Approximate values from a learned model for possibly hypothetical materials (not calculations):

At the ML-r2SCAN level, HfIr3/BAs (001) shows a specific interface energy γi of 1.14 J/m^2.
At the ML-r2SCAN level, Be/ZnSe (001) shows a specific interface energy γi of 1.58 J/m^2.
At the ML-r2SCAN level, VPt2 on 3C-SiC(001) shows a specific interface energy γi of 1.28 J/m^2.
At the ML-r2SCAN level, Hf2Ni/ZnS (110) shows a specific interface energy γi of -0.28 J/m^2.
At the ML-r2SCAN level, TiPt3 on Si(110) shows a specific interface energy γi of -0.09 J/m^2.
According to ML-r2SCAN, Cu3Se2/ZnO (000-1) has a specific interface energy γi of 0.98 J/m^2.
At the ML-r2SCAN level, La5Si3/InAlP2 (001) shows a specific interface energy γi of -1.40 J/m^2.
According to ML-r2SCAN, HfRh3/Si (110) has a specific interface energy γi of -1.09 J/m^2.
According to ML-r2SCAN, LaZn/AlSb (001) has a specific interface energy γi of -1.11 J/m^2.
At the ML-r2SCAN level, TaRh3/ZnO (10-10) shows a specific interface energy γi of 1.63 J/m^2.
At the ML-r2SCAN level, NbGa3/Si (110), with segregated C shows a specific interface energy γi of 1.17 J/m^2.
At the ML-r2SCAN level, Zr2Ga/Si (111), with segregated O shows a specific interface energy γi of -1.47 J/m^2.
According to ML-r2SCAN, Sc5Si3/Si (110), with segregated Se has a specific interface energy γi of 0.13 J/m^2.
According to ML-r2SCAN, Nb3In/BP (110) has a specific interface energy γi of 0.98 J/m^2.
According to ML-r2SCAN, Ta2Co/Ga2AsSb (001) has a specific interface energy γi of 0.76 J/m^2.
At the ML-r2SCAN level, Be5Au/GaP (100) shows a specific interface energy γi of 0.95 J/m^2.